Estimated by a model fitted to DFT

| compound | symmetry | system | theory | result |
|---|---|---|---|---|
| GaSb | F-43m | Ta migration by the interstitial mechanism, zinc-blende, charge +2 | ML-estimated DFT-r2SCAN | migration barrier 1.71 eV |
| ZrSiO4 | I41/amd | Be migration by the interstitial mechanism, zircon-type, charge +2 | ML-DFT-HSE06 | migration barrier 0.39 eV |
| gallium nitride (GaN) | - | Ge–Ba complex (Ge(Ga)–Ba(Ga)) | ML-estimated DFT-HSE06 | binding energy of the complex (energy cost of separating the pair) for (Ba(Ga)–Ge(Ga))¹⁺ formed from Ba(Ga)⁰ + Ge(Ga)¹⁺ 0.32 eV |
| c-indium oxide | - | Ta–Al complex (Ta(In)–Al(In)) | ML-DFT-HSE06 | binding energy of the complex (energy cost of separating the pair) for EF at midgap 0.11 eV |